At the ML-r2SCAN+rVV10 with HSE06 band edges level, V_Ho in NaHo14TaSe23 (C2/m) (in the growth that favours it most) (remark: further charges may be stable) shows a formation energy with the Fermi level at midgap of 1.02 eV.
At the ML-r2SCAN with HSE06 band edges level, N on O's site in YScO3 (P63cm) (in the growth that favours it most) (remark: further charges may be stable) shows a formation energy with the Fermi level at midgap of 1.51 eV.